# Values estimated by a neural network for known or invented materials (not calculations)

With ML-r²SCAN+U shifted to the HSE06 gap, we obtain for LiMg14ScO16 (space group P42/mcm) a long-wavelength refractive-index anisotropy of 0.0053.
With ML-r²SCAN+U shifted to the HSE06 gap, we obtain for Ag2 Mn1 O6 Te1 (space group R3, rhombohedral) a long-wavelength refractive-index anisotropy of 0.053.
With ML-r²SCAN shifted to the HSE06 gap, we obtain for CaPtS2 (space group Pmna) a long-wavelength refractive-index anisotropy of 0.44.
With ML-r²SCAN+U shifted to the HSE06 gap, we obtain for Ca6 Co2 Ir7 O24 Ti1 (space group P1, triclinic) a long-wavelength refractive-index anisotropy of 0.39.
Calculations on Al4 Mg1 S7 (space group P-3m1, trigonal) with ML-r²SCAN+rVV10 shifted to the HSE06 gap yield a long-wavelength refractive-index anisotropy of 0.058.
Calculations on Cd2 F9 Ge1 Tl3 (space group P-3m1, trigonal) with ML-r²SCAN shifted to the HSE06 gap yield a long-wavelength refractive-index anisotropy of 0.0043.
Calculations on CaCo2(AsO4)2 (space group C2/c) with ML-r²SCAN+U shifted to the HSE06 gap yield a long-wavelength refractive-index anisotropy of 0.029.
Calculations on CsKAgSeBr (space group Cmc21) with ML-r²SCAN+rVV10 shifted to the HSE06 gap yield a long-wavelength refractive-index anisotropy of 0.073.